Formula; System; Functional; Remark; Result
amorphous Ta71Ge17K12 oxide; -; ML-r²SCAN+rVV10; a learned potential made the glass; Young's modulus 76 GPa
cuprite (Cu₂O); Mg atom occupying a Cu lattice site (Mg_Cu); ML-DD-RSH-CAM; further charges may be stable; trap level Et − Ev (+/0) 2.01 eV